Approximate values: calculated results with some random noise added.

For amorphous Ta0.8Hf0.2O2.4 on GaN (remark: a learned potential made the glass), we find the approximate r2SCAN with hybrid band edges VBO (hole barrier) to be about 1.54 eV.
Approximate r2SCAN+rVV10 with HSE06 band edges puts the hole Schottky barrier for FeNi$_3$(110) deposited on AlN(11-20) (remark: this method failed a lab check: a barrier's change between two metals on one substrate) at 2.49 eV.
Approximate r2SCAN+rVV10 with HSE06 band edges | TiSi$_2$(010) (Fddd) deposited on Te$_2$SO$_7$(010) (remark: this method failed a lab check: a barrier's change between two metals on one substrate) | hole Schottky barrier | 4.1 eV
Note that the approximate r2SCAN+rVV10 with HSE06 band edges hole Schottky barrier for TiSi$_2$(111) (Fddd) deposited on ZnSb$_2$O$_6$(100) (remark: this method failed a lab check: a barrier's change between two metals on one substrate) is 3.4 eV.
The hole Schottky barrier that approximate r2SCAN with HSE06 band edges assigns to HfGa$_2$ on 4H-SiC(0001) (remark: this method failed its lab check) is about 2.04 eV.
The hole Schottky barrier obtained with approximate r2SCAN+rVV10 with HSE06 band edges for Dy(10-10) deposited on InVO$_4$(011) (remark: this method failed a lab check: a barrier's change between two metals on one substrate; 4f levels left out) is 4.1 eV.
For Pd$_5$B$_2$(100) deposited on Nb$_2$O$_5$(100) (remark: this method failed a lab check: a barrier's change between two metals on one substrate), the hole Schottky barrier expected from approximate r2SCAN+rVV10 with HSE06 band edges is about 4.21 eV.
The entry for ZrSi2 on CdTe(001) (remark: this method failed a lab check: a barrier's change between two contacts on one III–V crystal; this method failed a lab check: a barrier's change between two nitrides or other such compounds on Si or Ge) records the approximate r2SCAN with HSE06 band edges hole Schottky barrier as about 1.2 eV.
With approximate r2SCAN with HSE06 band edges, the hole Schottky barrier for NbNi3 on AlSb(110) (remark: this method failed its lab check) is about 0.62 eV.
Applied to a-Al$_2$O$_3$ with an IrSi overlayer (remark: a learned potential made the glass; doubtful), approximate r2SCAN with HSE06 band edges gives the hole Schottky barrier as 4.14 eV.
In this work, the hole Schottky barrier for Fm-3m Ag(100) on P21/c TaON(11-1) (remark: this method failed a lab check: a barrier's change between two metals on one substrate) at the approximate r2SCAN+rVV10 with HSE06 band edges level is 2.50 eV.
Result for a-ZrO$_2$ with an Al$_3$Pt overlayer (remark: a learned potential made the glass; doubtful), approximate r2SCAN with HSE06 band edges level, hole Schottky barrier: about 3.95 eV.
For TiCu on ZnO(0001) (remark: this method failed its lab check), we find the approximate r2SCAN with HSE06 band edges hole Schottky barrier to be 3.1 eV.
With approximate r2SCAN with HSE06 band edges, the hole Schottky barrier for Gd5Si3 on GaN(000-1) (remark: this method failed its lab check; 4f levels left out) is about 2.08 eV.
According to approximate r2SCAN+rVV10 with HSE06 band edges, the hole Schottky barrier for TiRu(100) deposited on KPrTe$_2$(10-14) (remark: this method failed a lab check: a barrier's change between two metals on one substrate; 4f levels left out) equals about 0.9 eV.
The hole Schottky barrier that approximate r2SCAN+rVV10 with HSE06 band edges assigns to NbRh$_3$(110) deposited on BeTe(110) (remark: this method failed a lab check: a barrier's change between two metals on one substrate) is about 1.3 eV.
Method: approximate r2SCAN+rVV10 with HSE06 band edges; property: hole Schottky barrier; structure: PtCoO$_2$(0001) deposited on Bi$_2$Al$_4$O$_9$(010) (remark: this method failed a lab check: a barrier's change between two metals on one substrate); value: about 1.69 eV.
